Machine-learning estimates, not calculations

| Crystal | Space group | Case | Theory | Remark | Result |
|---|---|---|---|---|---|
| diamond cubic Si | Fd-3m, no. 227 | defect pair of the vanadium interstitial and phosphorus at a substitutional site | ML-predicted hybrid DFT (HSE06) | shallow levels aren't counted | (+/0) level relative to the valence band maximum 0.82 eV |
| ZrSiO4 | I41/amd | nearest-neighbour configuration of Be substituting for Si and the Mg-on-Si substitution | surrogate HSE06 | shallow levels aren't counted | distance of the +2/+1 level below the conduction band 6.3 eV |
| diamond-cubic Ge | Fd-3m | N_Ge-Na_i complex | surrogate HSE06 | - | binding energy for N_Ge(-1) + Na_i(+1) → N_Ge–Na_i(0) 0.91 eV |
| HfZrO4 | Pc | W on the Zr sublattice in the first coordination shell of one As atom in place of a host Zr atom, an ordered alloy | ML-predicted HSE06 | - | pair binding energy at total charge +3 0.28 eV |
| HfSiO4 | I41/amd | C(i) carrying total charge +2, zircon-type | surrogate r2SCAN | - | kinetic barrier to long-range diffusion 1.73 eV |
| zinc-blende SiGe | F-43m | Zn atom occupying a Ge site next to interstitial F, an ordered alloy | estimated HSE06 | - | binding energy (attraction positive) for Zn_Ge(-2) + F_i(+1) → Zn_Ge–F_i(-1) 1.08 eV |
| 3C-SiC | F-43m | S at a C site beside O substituting for C | ML-predicted HSE06 | - | binding energy associated with O_C(+2) + S_C(+2) → O_C–S_C(+4) -1.75 eV |
| monoclinic HfO2 | P21/c | Al_Hf-Be_i pair | surrogate HSE06 | shallow levels aren't counted | position of the +1/-1 level above the VBM 4.72 eV |
| C | Fd-3m | Si_C-Na_i pair | ML-HSE06 | - | binding energy (positive if they attract) (Fermi level at the conduction band's bottom) -0.18 eV |
| β-Si3N4 | - | Al on Si's site next to Ca on Si's site | estimated HSE06 | shallow levels aren't counted | -1/-2 level relative to the VBM 1.85 eV |
| wurtzite AlN | - | first-neighbour pair formed by an empty Al lattice site and Li occupying one Al site | ML-estimated HSE06 | shallow levels aren't counted | -4/-5 level relative to the VBM 3.8 eV |
| Al2O3 | - | interstitial C atom, q = +4, θ-phase | estimated r2SCAN | - | migration energy 1.77 eV |